## amorphous Hf0.4Ti0.6O2/GaAs
ML-r2SCAN with hybrid band edges results
remark: a learned potential made the glass; this method failed a lab check
electron barrier: 0.9 eV